Output of a DFT surrogate for possibly hypothetical materials.

Eu1 O12 P4 Tl2 [I-4], Eu on the P site; ML-HSE06 (remark: further charges may be stable); transition level above valence band (+1/0): 0.39 eV
Dy1 P1 S4 [I41/acd], Ba substituting for Dy; ML-r2SCAN with HSE06 band edges (remark: further charges may be stable; 4f levels left out); transition level above valence band (+1/0): 0.50 eV
F5 Sr1 Y1 [C2/c], H substituting for F; ML-r2SCAN with HSE06 band edges (remark: further charges may be stable); transition level above valence band (+1/0): 5.63 eV
GeS2 [P21/c], N on Ge's site; ML-r2SCAN+rVV10 with HSE06 band edges (remark: further charges may be stable); transition level above valence band (+1/0): 1.38 eV
ordered Cd0.5Mg0.5Te [Pmn21], Te on the Cd site; ML-HSE06 (remark: further charges may be stable); transition level above valence band (+1/0): 0.55 eV
O2 Zr1 [Pbca], vacancy on the O sublattice; ML-HSE06 (remark: further charges may be stable); transition level above valence band (+1/0): 4.07 eV
BeCdSi2P4 [I-4], Se on P's site; ML-r2SCAN with HSE06 band edges (remark: further charges may be stable); transition level above valence band (+1/0): 1.90 eV
Au3 P7 Sn1 [P21/m], interstitial H atom; ML-r2SCAN with HSE06 band edges (remark: further charges may be stable); transition level above valence band (+1/0): 0.42 eV
PbS [Fm-3m], F on S's site; ML-DD-RSH-CAM (remark: further charges may be stable); transition level above valence band (+1/0): 0.71 eV
Al2 Lu1 P2 S3 Zn1 [P21], interstitial H atom; ML-HSE06 (remark: further charges may be stable); transition level above valence band (+1/0): 1.09 eV
AuAlWO6 [P2/c], Au on Al's site; ML-HSE06 (remark: further charges may be stable); transition level above valence band (+1/0): 0.98 eV
Ca3In2Ge3O12 garnet, In on the Ca site; ML-r2SCAN with HSE06 band edges (remark: further charges may be stable); transition level above valence band (+1/0): 4.11 eV
As2 Mg1 Sn1 [I-42d], Al substituting for Mg; ML-r2SCAN+rVV10 with HSE06 band edges (remark: further charges may be stable); transition level above valence band (+1/0): 1.28 eV
MgTl2SiP4 [I-42m], P on Mg's site; ML-HSE06 (remark: further charges may be stable); transition level above valence band (+1/0): 1.17 eV
I-Cu2WSe4, Se self-interstitial; ML-r2SCAN+rVV10 with HSE06 band edges (remark: further charges may be stable); transition level above valence band (+1/0): 0.26 eV
O2 Ti1 [P21/c], Ta substituting for Ti; ML-HSE06 (remark: further charges may be stable); transition level above valence band (+1/0): 3.42 eV
As1 Ca2 P3 Si2 [C2], O substituting for P; ML-r2SCAN with HSE06 band edges (remark: further charges may be stable); transition level above valence band (+1/0): 1.24 eV
Te [P3121], interstitial H atom; ML-HSE06 (remark: further charges may be stable); transition level above valence band (+1/0): 0.55 eV
Ba3Al2As4 [C2/c], C on Al's site; ML-r2SCAN with HSE06 band edges (remark: further charges may be stable); transition level above valence band (+1/0): 0.89 eV
B1 Br1 O3 Pb2 [P321], N substituting for O; ML-DD-RSH-CAM (remark: further charges may be stable); transition level above valence band (+1/0): 1.05 eV
Ge1 O6 Sr1 Te1 [P312], F substituting for O; ML-HSE06 (remark: further charges may be stable); transition level above valence band (+1/0): 3.88 eV
Y3Au3Bi4 [I-43d], Sn on Bi's site; ML-HSE06 (remark: further charges may be stable); transition level above valence band (+1/0): 0.14 eV
ordered Ga0.5Al0.5F3 [R-3], Si substituting for Al; ML-HSE06 (remark: further charges may be stable); transition level above valence band (+1/0): 7.54 eV
Ga1 Te6 Y3 [Cmc21], Si substituting for Ga; ML-r2SCAN with HSE06 band edges (remark: further charges may be stable); transition level above valence band (+1/0): 1.05 eV